Learned estimates of DFT results for known or invented materials (not calculations).

We ran ML-r²SCAN on Hf8GeSi7 (space group P-1) and found that its Young's modulus is 246 GPa. We ran ML-r²SCAN on Rb2W3O9(TeO3) (space group P31c) and found that its Poisson ratio is 0.285. When Y2PdGa2 (space group P4/mbm) is calculated with ML-r²SCAN, the interband ε2 (0.75 eV) is 38.3. We ran ML-r2SCAN+rVV10 on the potassium hexafluorosilicate (111)/zinc tin antimonide (100) interface and found that its interface dipole is -0.24 eV.